Surrogate-model predictions

Task: estimate the ML-r2SCAN+rVV10 result for cubic InSb(110) with a cubic TiRu(100) overlayer (remark: this method failed a lab check: work of separation).
Answer: W_sep 2.57 J/m^2

Task: estimate the ML-r2SCAN+rVV10 result for tetragonal Ba2ZnN2(001) with a monoclinic Ga4GeO8(001) overlayer.
Answer: W_sep 1.09 J/m^2

Task: estimate the ML-r2SCAN+rVV10 result for hexagonal Tb(10-11) with a tetragonal Co2B(110) overlayer.
Answer: W_sep 4.27 J/m^2

Task: estimate the ML-r2SCAN+rVV10 result for cubic BeS(100) with a tetragonal ZrSiS(001) overlayer (remark: this method failed a lab check: work of separation).
Answer: W_sep 0.75 J/m^2

Task: estimate the ML-r2SCAN+rVV10 result for Pm-3m YAg(100) on P21212 Pd7Se4(100).
Answer: W_sep 4.23 J/m^2

Task: estimate the ML-r2SCAN+rVV10 result for cubic Li2Te(110) with a tetragonal MgF2(110) overlayer.
Answer: W_sep 0.84 J/m^2

Q: What does ML-r2SCAN+rVV10 give for α-BaCu2Se2(100) with a cubic CoAl(100) overlayer (remark: this method failed a lab check: work of separation)?
A: The W_sep is 3.37 J/m^2.

Task: estimate the ML-r2SCAN+rVV10 result for B2 HoHg(111) with an orthorhombic V2C(010) overlayer.
Answer: W_sep 3.28 J/m^2

Task: estimate the ML-r2SCAN+rVV10 result for body-centered cubic Na(100) with a delafossite PtCoO2(01-12) overlayer.
Answer: W_sep 1.38 J/m^2

Task: estimate the ML-r2SCAN+rVV10 result for Ce(001) on a Pb-terminated PbTiO3(100) (tetragonal perovskite type) substrate (remark: this method failed a lab check: a work of adhesion's change between two substrates).
Answer: W_sep 1.51 J/m^2

Task: estimate the ML-r2SCAN+rVV10 result for Immm Li2PdO2(001) on P21/m TiS3(101).
Answer: W_sep 0.41 J/m^2

Q: What does ML-r2SCAN+rVV10 give for P63/mmc MnSb(10-10) on I4/mmm Pr2O2Te(101) (remark: this method failed a lab check: work of separation)?
A: The W_sep is 0.61 J/m^2.

Q: What does ML-r2SCAN+rVV10 give for monoclinic Pt3Si(11-1) with an α-Co2Si(001) overlayer?
A: The W_sep is 3.81 J/m^2.

Q: What does ML-r2SCAN+rVV10 give for B35 CoSn(0001) with a rhombohedral Sb(0001) overlayer?
A: The W_sep is 1.79 J/m^2.

Q: What does ML-r2SCAN+rVV10 give for B2 TbZn(100) with an orthorhombic ScGe2(010) overlayer?
A: The W_sep is 2.86 J/m^2.

Task: estimate the ML-r2SCAN+rVV10 result for tetragonal K2PtCl4(201) with an orthorhombic LiB3O5(100) overlayer.
Answer: W_sep 0.39 J/m^2